Predictions of a model fitted to DFT for materials that may not exist.

When RbGeBr2F (space group P21/m) is calculated with ML-HSE06, the estimated band gap is 3.86 eV.

We ran ML-HSE06 on Ge$_2$S$_4$F (space group Cmcm) and found that its estimated band gap is 0.32 eV.

We ran ML-HSE06 on the Na-Bi compound NaBi$_3$ (space group Pm$\bar{3}$m) and found that its estimated band gap is 0.00 eV.

When MnAuF$_6$ (manganese gold fluoride) (space group C222) is calculated with ML-HSE06, the estimated band gap is 2.19 eV.

We ran ML-HSE06 on CdCoIO$_6$ (space group P312) and found that its estimated band gap is 3.34 eV.

We ran ML-HSE06 on the Pr-Pt-Sn compound PrPtSn (space group Pmmn) (remark: 4f levels left out) and found that its estimated band gap is 0.00 eV.

When Cs$_{12}$K$_3$Y$_2$Au$_3$F$_{32}$ (space group Pbcm) is calculated with ML-HSE06, the estimated band gap is 2.72 eV.

We ran ML-HSE06 on NaSr2IO6 (space group R-3) and found that its estimated band gap is 4.73 eV.

When Ba$_3$Sn$_3$Si$_2$O$_{13}$ (space group P$\bar{6}$2m) is calculated with ML-HSE06, the estimated band gap is 4.26 eV.

When ZnNiTiO(PO4)2 (space group Pnma) is calculated with ML-HSE06, the estimated band gap is 4.44 eV.

We ran ML-HSE06 with spin-orbit coupling on Ba$_4$Bi$_5$As$_2$ (barium bismuth arsenide) (space group P2/m) and found that its estimated band gap is 0.00 eV.

When Sr$_4$BiPO (space group I4mm) is calculated with ML-DD-r2SCANH with spin-orbit coupling, the estimated band gap is 1.78 eV.

We ran ML-QSGW on La4VCuBi2O7 (space group P1) and found that its estimated band gap is 0.94 eV.

We ran ML-HSE06 on Li$_2$Ca(CO$_3$)$_2$ (space group R$\bar{3}$) and found that its estimated band gap is 7.00 eV.

When ZnNi$_3$Bi$_3$S$_9$ (zinc nickel bismuth sulfide) (space group P$\bar{4}$m2) is calculated with ML-DD-r2SCANH with spin-orbit coupling, the estimated band gap is 0.63 eV.

We ran ML-GW (G0W0 from HSE06) on Ru$_6$C (ruthenium carbide) (space group R$\bar{3}$m) and found that its estimated band gap is 0.10 eV.